Estimated by a model fitted to DFT

compound; theory; remark; interfacial work of separation [J m⁻²]
interface between CuPd(110) and TiSi₂(111) (C54 structure); ML-r2SCAN+rVV10; this method has passed no lab check, and failed one on pairs that react; 3.35
monoclinic ScTaO₄(11-1) covered by hexagonal ZnO(11-20); ML-r2SCAN+rVV10; -; 1.27
P6/mmm YB2(10-11) on Fd-3m TiW(100) [bcc (100)]; ML-r2SCAN+rVV10; -; 3.35
fcc Au(110) covered by α-Ga(111); ML-r2SCAN+rVV10; -; 2.2
Zr(0001) on Nb2O5(111) (B-type pentoxide structure); ML-r2SCAN+rVV10; this method failed a lab check: a work of adhesion's change between two substrates; 3.62
cubic GaAs(111)A covered by rhombohedral Pt₂Te₃(0001); ML-r2SCAN+rVV10; this method failed a lab check: work of separation; 0.56
Ccce AuSn4(001) on P63/mmc MnTe(10-10); ML-r2SCAN+rVV10; this method failed a lab check: work of separation; 0.7
R-3m CaCN2(01-12) on P21/c SrNb2O6(010); ML-r2SCAN+rVV10; -; 0.8
C-type Ho₂O₃(110) covered by B2 VTc(110); ML-r2SCAN+rVV10; this method failed a lab check: work of separation; 1.99
Pnma ZrPtGe(001) on I4/mmm In(110); ML-r2SCAN+rVV10; -; 2.23
rhombohedral ZnSnF₆(01-12) covered by hexagonal Re(10-10); ML-r2SCAN+rVV10; this method failed a lab check: work of separation; 0.65
orthorhombic V₃B₄(001) covered by cubic PtAl(100); ML-r2SCAN+rVV10; -; 3.74